A machine-learned model estimated all of the following values to approximate the stated functional; they are not calculations or measurements. Some random noise has been added.

Q: What is the ML-predicted r2SCAN relaxed work of separation for a film of Tl(0001) on MgF2(101) (rutile structure) with 3.0 Si atoms per square nanometre at the interface (remark: not checked against measurements)? A: 0.3 J/m².
For Au(001) bonded to RuSi(110) (caesium chloride structure) with S at 0.67 monolayer coverage in between (remark: this method has passed no lab check, and failed one on pairs that react), ML-predicted r2SCAN+rVV10 gives the film-substrate work of separation (including relaxation, with the impurity remaining on the surface where it is more stable) as about 1.0 J/m².
For a system consisting of corundum-type In2O3(0001) coated with Pt(001), with 3.2 atoms/nm² of Al at the boundary (remark: this method failed a lab check: a work of adhesion's change between two substrates), the ML-predicted r2SCAN+rVV10 film-substrate work of separation (including relaxation, with the impurity remaining on the surface where it is more stable) is 3.20 J/m².
The ML-predicted r2SCAN relaxed separation work for the Ag(111)/YB6(111) (calcium hexaboride structure) interface after the addition of a sheet density of 1.4e15 Mn atoms per cm² (remark: not checked against measurements) is about 2.6 J/m2.
Using ML-predicted r2SCAN+rVV10, we find that the relaxed separation work for the Pd(001)-on-Al2O3(11-20) (corundum structure) interface carrying 2/3 ML of S (remark: this method failed a lab check: a work of adhesion's change between two substrates) is 0.7 J/m2.
Method: ML-predicted r2SCAN; property: work of separation; structure: the Pt3Sn(111)/V-ended VB2(0001) (aluminium diboride structure) interface after the addition of Al impurities at 6.0e14 cm⁻² (remark: not checked against measurements); value: 4.1 J/m2.
The ML-predicted r2SCAN+rVV10 value of the relaxed film-substrate work of separation for the Nb(110)/scheelite-type LiYF4(101) interface after the addition of H impurities at 1.4e15 cm⁻² (remark: this method failed a lab check: a work of adhesion's change between two substrates) is 0.8 J/m2.
For Ag(111) on W5Si3-type Mo5Si3(101) with Cl at a dose of 1.2e15 cm^-2 between them (remark: not checked against measurements), the relaxed work of separation (impurity left on the energetically preferred surface) at the ML-predicted r2SCAN level of theory is 0.7 J/m2.
For Pt(001) deposited over a sheet density of 4.6e14 O atoms per cm² on Re-ended ReB2(0001) (rhenium diboride structure) (remark: this method has passed no lab check, and failed one on pairs that react), the relaxed interfacial work of separation at the ML-predicted r2SCAN+rVV10 level of theory is 3.0 J/m2.
The relaxed film-substrate work of separation that ML-predicted r2SCAN assigns to Na(110) deposited over an amount of C equivalent to 1/4 ML on TaN-ended TaN(0001) (ε-TaN structure) (remark: not checked against measurements) is 1.46 J/m².
The value we adopt for the ML-predicted r2SCAN+rVV10 impurity-modified work of separation of Ce(111) on Sr-ended SrHfO3(101) (orthorhombic perovskite structure) with a sheet density of 1.1e15 Zr atoms per cm² between them (remark: this method failed a lab check: a work of adhesion's change between two substrates) is 2.2 J/m².
System: the interface between Cu(001) and ζ-Fe2N-type W2C(111) containing 8.2e14 H atoms per square centimetre (remark: not checked against measurements); functional: ML-predicted r2SCAN; work of separation (relaxed, with the impurity staying on whichever surface gives the lower energy): about 2.1 J/m2.
Turning to In(101) in contact with rock salt-type TiN(110) across an interface containing 1/4 ML of B (remark: this method has passed no lab check, and failed one on pairs that react), the ML-predicted r2SCAN+rVV10 relaxed separation work amounts to 1.49 J/m².
For the work of separation for the Sn(100)-on-Si-ended 312 MAX-type Ti3SiC2(0001) interface carrying 10.3 atoms/nm² of P (remark: not checked against measurements), the ML-predicted r2SCAN value is 0.3 J/m2.
Within ML-predicted r2SCAN, the interfacial work of separation for Sb(0001) deposited over 1.1e15 F atoms per square centimetre on La2SiO5(100) (X1 oxyorthosilicate structure) (remark: not checked against measurements) comes to 1.1 J/m2.
When the Cd(0001)/FeSi-type RhSi(001) boundary decorated with O at an areal density of 11.0 nm^-2 (remark: not checked against measurements) is treated with ML-predicted r2SCAN, the relaxed work of separation is 0.6 J/m2.
For the Os(0001)/ZnO(10-10) (wurtzite structure) interface after the addition of 7.0 atoms/nm² of S (remark: this method failed a lab check: a work of adhesion's change between two substrates), the interfacial work of separation (both surfaces relaxed, impurity retained by the one that binds it more strongly) at the ML-predicted r2SCAN+rVV10 level of theory is about 0.55 J/m².
Going by ML-predicted r2SCAN, the relaxed film-substrate work of separation for Cr(110)/NaTaO3(001) (orthorhombic perovskite structure) with 3.9 Cl atoms per square nanometre between film and substrate (remark: not checked against measurements) should be 0.38 J/m².
